These calculated values have been blurred a little, so none is exact

Q: What does approximate HSE06 hybrid DFT give for the boron-oxygen pair (B_Ga–O_As) in GaAs (remark: B_Ga–O_As(-3) has rearranged away from the named sites; the host may rearrange around O_As(-1))?
A: The binding energy Eb (> 0 is attractive) for B_Ga^0 + O_As^- + 2 e⁻ ⇌ (B_Ga-O_As)^3- is 1.39 eV.

Q: What does approximate r2SCAN meta-GGA give for H migration by the interstitial mechanism in SiC in F-43m (3C, charge +1)?
A: The three-dimensional migration energy is 0.53 eV.

Q: What does approximate HSE06 hybrid DFT give for the aluminum-antimony pair (Al_Ge–Sb_Ge) in Ge?
A: The binding energy Eb (> 0 is attractive) for Fermi level at the conduction band minimum is 0.32 eV.

Task: estimate the approximate HSE06 hybrid DFT result for the carbon-lanthanum pair (C_O–La_Zr) in monoclinic HfZrO4 in Pc, monoclinic (ordered alloy).
Answer: binding energy Eb (> 0 is attractive) for C_O^+ + La_Zr^- ⇌ (C_O-La_Zr)^0 0.77 eV

Task: estimate the approximate HSE06 hybrid DFT result for the manganese-hydrogen pair (Mn_Ga–H_i) in GaN.
Answer: binding energy Eb (> 0 is attractive) for Fermi level at the valence band maximum -0.54 eV

Task: estimate the approximate HSE06 hybrid DFT result for the boron-fluorine pair (B_Mg–F_O) in MgO (remark: B_Mg–F_O(-2) can rearrange into a lower defect; B_Mg–F_O can rearrange into a lower defect; at or just beyond a band edge in HSE06).
Answer: ε(2-/-) − Ev 6.18 eV

Q: What does approximate HSE06 hybrid DFT give for the calcium-silicon pair (Ca_La–Si_Al) in rhombohedral LaAlO3?
A: The ε(0/+) − Ev is 0.56 eV.

Task: estimate the approximate r2SCAN meta-GGA result for diffusion of copper-site rhenium via copper vacancies in Cu (remark: The lowest form has the vacancy as far from the guest as the definition allows, so they may repel, and be kept together only by the definition).
Answer: three-dimensional migration energy 1.35 eV